Surrogate-model predictions

ML-predicted r2SCAN+rVV10 gives MgF₂ (100) (rutile type) with an Ir (001) overlayer (remark: this method failed a lab check: a work of adhesion's change between two substrates) a work of interfacial separation per unit area of 0.53 J m⁻². ML-predicted r2SCAN+rVV10 predicts that hexagonal Ta₃AlC₂ (0001) covered by cubic TaN (100) has an interface separation energy of 3.9 J m⁻².